# Neural-network predictions for possibly hypothetical materials (not first-principles results)

Formula	Space group	Case	Theory	Remark	Result
Ti₂Ga on a diamond(111) substrate	-	-	ML-r²SCAN with HSE06 band edges	this method failed a lab check	n-type Schottky barrier height 3.90 eV
Co₂₁Zr₂Si₆	#225	V_Zr× defect, Zr-rich chemical potentials	ML-r2SCAN	-	E_form 2.35 eV
TaN(100)/1L ZrNCl contact	-	-	ML-r²SCAN+rVV10 with HSE06 band edges	this method failed a lab check	n-type Schottky barrier height -0.20 eV
Cs4SrSn3Se9	R3	(2-1-13) surface	ML-r²SCAN+rVV10	-	IP 4.69 eV
RuSb on a SiGe(110) substrate	-	-	ML-r2SCAN	-	specific interface energy γi 0.11 J m-2
Pt₂In₃YLi₂I₂O₁₈	#163	-	ML-r²SCAN0	-	electronic dielectric constant 3.93
ordered Ba₀.₂₅Sr₀.₁₈₇₅Ca₀.₅₆₂₅Se	#11	-	ML-r²SCAN+rVV10	-	hole mass 0.85 mₑ
GaCaTe₃	#11	-	ML-r²SCAN+rVV10	-	estimated electronic band gap 0.00 eV
Ta₃Sn on an AlGaN₂(0001) substrate	-	-	ML-r²SCAN with HSE06 band edges	this method failed a lab check	n-type Schottky barrier height 1.05 eV
TiSb₂ on a GaAs(001) substrate	-	-	ML-r2SCAN	-	specific interface energy γi 0.86 J m-2
Sn₂Co₂Mg₂C	#12	-	ML-r2SCAN	-	elastic shear modulus 34.2 GPa
AlZn₂LiS₄(100) surface	#82	-	ML-r2SCAN	-	IP 6.29 eV